Values estimated by a neural network for possibly hypothetical materials

At the ML-HSE06 hybrid DFT level, Sr<sub>2</sub>V<sub>3</sub>(BF<sub>4</sub>)F<sub>18</sub> in R3, no. 146 shows an estimated band gap of 5.1 eV.